compound; space group; system; functional; remark; result
CrB on Si(111); -; -; ML-r2SCAN with HSE06 band edges; this method failed a lab check; electron barrier 0.56 eV
Au3Er3Sb4; #220; Er_Sb + Sb_Er antisite pair, charge: 0; ML-r2SCAN meta-GGA; -; energy to exchange two nearby atoms 4.01 eV
film of LaCd (111) on PbTe (100); -; -; ML-r2SCAN+rVV10 with HSE06 band edges; this method failed a lab check; electron barrier -0.27 eV
YLuO3/LaInO3 on CaSnO3(001); -; -; an ML model of a dielectric-dependent hybrid+SOC; this method failed a lab check; electron barrier from the first layer into the second -1.67 eV
Ca2OCl2; #164; (02-21) face; ML-r2SCAN meta-GGA; -; surface energy 0.33 J/m²
InGaAs2 (001) covered by W5Si3; -; -; ML-r2SCAN meta-GGA; -; interface energy 1.49 J/m²
Mg5TeAs3P3O24; R3; -; ML-r2SCAN+U; -; hole mass 11.1 m_e
ThOTe (001)/Rb2Se (111) heterointerface; -; -; ML-r2SCAN+rVV10 with HSE06 band edges; -; valence offset (film less substrate) -0.62 eV